Estimated by a model fitted to DFT

When the Sr interstitial in charge state +2 in polar orthorhombic HfO2 is calculated with ML-HSE06, the migration barrier is 2.02 eV.